{"compound": "interface of β-AlGaO3 with β-Al0.75In0.5Ga0.75O3 (substrate: β-Al0.25Ga1.75O3(−201))", "method": "an ML model of a dielectric-dependent hybrid+SOC", "remark": "this method failed a lab check", "electron barrier from β-AlGaO3 into β-Al0.75In0.5Ga0.75O3 [eV]": -0.7}
{"compound": "aluminum containing dissolved niobium at 700 kelvin", "method": "ML-r²SCAN", "Gibbs free energy of grain boundary segregation [eV]": -0.4}
{"compound": "(001)-oriented CsSc4HfO2Te2 surface", "space_group": "P4/mmm, #123", "method": "an ML model of the study of adsorption in HSE06 (starting from r²SCAN's structures)", "ΔE_Cl* (HSE06) [eV]": -1.7}
{"compound": "BeS", "space_group": "Imm2", "method": "ML-HSE06, on the structure from r²SCAN+rVV10", "ε_∞ (HSE06)": 4.8}
{"compound": "(20-1)-oriented AlGaCN surface", "space_group": "C2/m, #12", "method": "ML-r²SCAN", "surface energy per unit area [J m⁻²]": 1.0}
{"compound": "Al(001) on Ni2Si(210) (Co2Si structure)", "method": "ML-r²SCAN+rVV10", "remark": "this method failed a lab check", "W_sep [J m⁻²]": 3.1}
{"compound": "(10-10)-oriented CsTi2SiBC8 surface", "space_group": "P63/mmc, #194", "method": "an ML model of the study of adsorption in HSE06+D4 (starting from r²SCAN's structures)", "ΔE_ads of H (HSE06-D4) [eV]": -0.9}
{"compound": "ZnGa2SiAs4", "space_group": "P-42m", "method": "ML-HSE", "estimated energy band gap [eV]": 1.1}
{"compound": "Sb3S2", "space_group": "R-3m, #166", "method": "ML-optB86b-vdW", "estimated energy band gap [eV]": 0.0}
{"compound": "a-TbInO3/GaN heterojunction", "method": "ML-r²SCAN with hybrid band edges", "remark": "a learned potential made the glass; this method failed a lab check; 4f levels left out", "conduction-edge offset (barrier for electrons) [eV]": -0.5}
{"compound": "Ca2PdAu7", "space_group": "P-4m2", "method": "ML-r²SCAN", "unscreened plasma frequency [eV]": 4.5}
{"compound": "phosphorus (P)", "space_group": "Cmce, #64", "system": "C at a substitutional site (CP)", "method": "ML-HSE", "remark": "further charges may be stable", "(0/-1) CTL above the VBM [eV]": 0.0}
{"compound": "ScRe2 on ZnTe(001)", "method": "ML-r²SCAN", "interfacial energy per unit area (γ_int) [J m⁻²]": 0.6}
{"compound": "NaSr3SbO6", "space_group": "P2221", "method": "ML-r²SCAN", "effective mass of holes [m₀]": 7}
{"compound": "ScNiPt6", "space_group": "P4/mmm, #123", "method": "ML-r²SCAN", "estimated energy band gap [eV]": 0.0}
{"compound": "Zn2InAl3Se8", "space_group": "C2, #5", "method": "ML-r²SCAN", "direction-averaged phonon thermal conductivity of the isotopically pure crystal at 300 K from the Boltzmann transport equation with r2SCAN [W/m·K]": 5}
{"compound": "Cu(001) on TiO2-ended BaTiO3(001) (cubic perovskite structure)", "method": "ML-r²SCAN+rVV10", "remark": "this method failed a lab check", "W_sep [J m⁻²]": 1.4}
{"compound": "Y4AgP", "space_group": "P4/mcc", "method": "ML-r²SCAN", "intrinsic resistivity at 300 K [μΩ-cm]": 114}
{"compound": "ruthenium containing dissolved zirconium at 550 kelvin", "method": "ML-r²SCAN", "Gibbs free energy of grain boundary segregation [eV]": -0.6}
{"compound": "a-Hf-Al-Ga-O (cation ratio Hf:Al:Ga = 40:33:27)", "method": "ML-r²SCAN", "remark": "a learned potential made the glass", "DC dielectric constant": 14}
{"compound": "MnPdCl6", "space_group": "C2", "method": "ML-r²SCAN+rVV10", "estimated energy band gap [eV]": 0.9}
{"compound": "Pmc21 InGaN2(100) [wurtzite (11-20)] on Fm-3m MgS(100)", "method": "ML-r²SCAN+rVV10", "remark": "this method failed a lab check", "W_sep [J m⁻²]": 1.5}
{"compound": "W2OS3", "space_group": "P-6m2, #187", "method": "ML-r²SCAN and r²SCAN+rVV10", "static ε_r": 10}
{"compound": "LiFe2Pt", "space_group": "F-43m", "method": "ML-r²SCAN", "unscreened plasma frequency [eV]": 5.7}